Within ML-r²SCAN, Ir2Ge3 [Pbcn, #60] is found to have an elastic stiffness C33 of 310 GPa.

Sr8Co3C8 [C2/m, #12] was studied in ML-r²SCAN, where its elastic stiffness C33 equals 105 GPa.

Within ML-r²SCAN, Li8N3OS3 [P-31c] is found to have an elastic stiffness C33 of 101 GPa.

Y3Mg3Ga9Ag2Rh3 [P4/mmm] was studied in ML-r²SCAN, where its elastic stiffness C33 equals 135 GPa.

KInO2 [R-3m] was studied in ML-r²SCAN, where its elastic stiffness C33 equals 166 GPa.

Within ML-r²SCAN, La5InGa5 [P-6m2, #187] is found to have an elastic stiffness C33 of 96 GPa.

NbZn2Ag2 [I4/mmm, #139] was studied in ML-r²SCAN, where its elastic stiffness C33 equals 148 GPa.

Within ML-r²SCAN, Ti2NiPtCu2V2 [P-4m2, #115] is found to have an elastic stiffness C33 of 224 GPa.

Within ML-r²SCAN, HfNbRhSn2 [C2/m] is found to have an elastic stiffness C33 of 214 GPa.

Within ML-r²SCAN, NpMn2Ge2 [I4/mmm, #139] is found to have an elastic stiffness C33 of 151 GPa.

Li3LuMn4NiO11 [Cmc21, #36] was studied in ML-r2SCAN+U, where its elastic stiffness C33 equals 223 GPa.

Zr3InRe3Ru [Ama2, #40] was studied in ML-r²SCAN, where its elastic stiffness C33 equals 315 GPa.

CeIr2Sn2 [P4/nmm, #129] was studied in ML-r²SCAN, where its elastic stiffness C33 equals 198 GPa.

Within ML-r²SCAN, YNi4Ag [P-6m2, #187] is found to have an elastic stiffness C33 of 272 GPa.

Zr4CuGe [I422, #97] was studied in ML-r²SCAN, where its elastic stiffness C33 equals 170 GPa.

Within ML-r2SCAN+rVV10, C12H13O9Rb [P-1, #2] is found to have an elastic stiffness C33 of 35 GPa.